Machine-learning estimates for real and hypothetical materials.

ML-r2SCAN meta-GGA run on La9Hf6Ga3Te10 (space group P4/mmm) finished: E = 94 GPa
ML-r²SCAN+U run on TlPbMg2GeO4(PO4) (space group P21) finished: E = 70 GPa
ML-r2SCAN meta-GGA run on V7Cu17Ga4Al4 (space group I4/mmm) finished: E = 179 GPa
ML-r2SCAN meta-GGA run on MgNi4Sb (space group F-43m) finished: E = 146 GPa
ML-r²SCAN+U run on SrFe(SO4)2 (space group P-1) finished: E = 86 GPa
ML-r2SCAN meta-GGA run on YPtBi (space group P4/nmm) finished: E = 96 GPa
ML-r2SCAN meta-GGA run on GeS2 (space group Fd-3m) finished: E = 92 GPa
ML-r2SCAN meta-GGA run on Pd5AlCa (space group P4/mmm) finished: E = 106 GPa
ML-r2SCAN meta-GGA run on Y3ScSe2 (space group C2/m) finished: E = 89 GPa
ML-r2SCAN meta-GGA run on YbIrSb (space group P4/mmm) finished: E = 125 GPa
ML-r²SCAN+U run on Fe2Ga4O7 (space group Pnnm) finished: E = 149 GPa
ML-r2SCAN meta-GGA run on Sc5CaAu4 (space group P4/mmm) finished: E = 90 GPa